| crystal | symmetry | system | method | remark | transition level above valence band (0/-1) [eV] |
|---|---|---|---|---|---|
| Cd3BeS4 | P-43m | In on Cd's site | ML-r2SCAN with HSE06 band edges | further charges may be stable | 2.76 |
| Ca2Hf3O8 | C2/m, #12 | Hf_i defect | ML-r2SCAN with HSE06 band edges | further charges may be stable | 5.47 |
| BaSnS3 | C2/c, #15 | Sn_S defect | ML-DD-RSH-CAM | further charges may be stable | 2.17 |
| Pb2CdTeO6 | P21/c, #14 | N_O defect | ML-DD-RSH-CAM | further charges may be stable | 1.71 |